Machine-learning estimates, not calculations

Crystal & Theory & Ideal work of separation (W$_{sep}$) [J/m²] \\
\hline
RuAl$_2$(111) (Fddd)/ZnV$_2$O$_6$(001) (C2/m) junction & estimated r2SCAN+rVV10 & 1.97 \\
P213 RuSi(100) on I4/mmm Ca4Bi2O(001) & estimated r2SCAN+rVV10 & 1.88 \\
YPo(100) (Fm$\bar{3}$m)/NiSb(10$\bar{1}$0) (P6$_3$/mmc) junction & estimated r2SCAN+rVV10 & 1.38 \\
Fd-3m NdMg2(111) on Fm-3m InTe(100) & estimated r2SCAN+rVV10 & 1.84 \\